Estimates from a network trained on simulations for materials that may not exist (not simulated directly):

ML-r2SCAN+rVV10 gives 2L-MnS (remark: this method failed a lab check) a work of separation of 0.381 J/m². ML-r2SCAN predicts that monoclinic BaSr2UO6 (#7) has an electronic permittivity of 3.79. ML-r2SCAN+rVV10 with HSE06 band edges predicts that Pt3Sn(111) on Ga2O3(11−20) (corundum structure) has an electron barrier of 1.04 eV. ML-r2SCAN, from the Fermi surface gives rhombohedral LiMnS2 (#160) a mean plasma frequency of 2.09 eV. ML-r2SCAN+rVV10 predicts that the (10-1) face of monoclinic Mn4Po3S (#13) has an ionization energy of 4.61 eV. ML-r2SCAN with HSE06 band edges predicts that a sulfur monovacancy in orthorhombic Rb4Au6Se3S2 (#57) (remark: further charges may be stable) has a transition level above valence band (0/-1) of 2.31 eV. ML-r2SCANh gives LuBO3 (C2/c) a static dielectric constant of 11.4. ML-r2SCAN+rVV10 with HSE06 band edges predicts that Fm-3m NaF(100) on I-42d CuGaS2(101) has a valence offset (film less substrate) of -3.76 eV. ML-r2SCAN gives the crystalline IrMo/ZrO2 interface (remark: a learned potential made the glass; this method failed a lab check) an effective work function of 4.37 eV. ML-r2SCAN predicts that GdAl34BN36 (P3m1) has a formation energy of -1.55 eV/atom. ML-r2SCAN gives amorphous Fe66La34 (remark: a learned potential made the glass) a density of 6.80 g/cm³. ML-r2SCAN predicts that ScPd2Ga on an AlP(001) substrate has an interface energy of 0.49 J/m². ML-r2SCAN+U+rVV10 predicts that monoclinic CuNpBr6 (#5) has a hole mass of 5.2 m_e. ML-r2SCAN gives cubic La4Y4NbInFe2 (#215) a formation energy of 0.03 eV/atom. ML-r2SCAN predicts that Sc6Ir5Pt (Cmmm) has a formation energy of -1.14 eV/atom. an ML model of a dielectric-dependent hybrid + spin-orbit coupling predicts that the β-(Al0.375Ga0.625)2O3–β-Al1.25In0.25Ga0.5O3 heterointerface grown on β-AlIn0.25Ga0.75O3(−201) (remark: this method failed a lab check) has an electron barrier from the first layer into the second of 0.20 eV. ML-r2SCAN+rVV10 with HSE06 band edges gives monolayer Sb2Te3 on NiAl(110) (remark: this method failed a lab check) an electron barrier of -0.26 eV. ML-HSE06 gives a phosphorus monovacancy in monoclinic Bi2PS2 (#12) (remark: further charges may be stable) a transition level above valence band (+1/0) of 0.70 eV. ML-r2SCAN predicts that amorphous Si62Zn19Y15Na4 oxide (remark: a learned potential made the glass) has a static dielectric constant of 7.27. ML-r2SCAN+rVV10 with HSE06 band edges gives single-layer InSe in contact with Ir(111) (remark: this method failed a lab check) an electron barrier of 0.55 eV. ML-HSE06 + spin-orbit coupling predicts that the In0.375Al0.25Ga0.375N–AlGaN (Al fraction 0.0625) heterointerface grown on GaN(0001) (remark: this method failed a lab check) has an electron barrier from the first layer into the second of 0.75 eV. ML-r2SCAN with hybrid band edges gives amorphous Al0.5Si0.5O1.07N0.46 on 3C-SiC (remark: a learned potential made the glass; this method failed a lab check) an electron barrier of 2.80 eV. ML-r2SCAN predicts that the (101) face of tetragonal Hf2NbPb (#123) has a surface energy of 1.74 J/m2. ML-r2SCAN predicts that the (111) face of orthorhombic HfFeBC (#63) has a surface energy of 2.07 J/m2.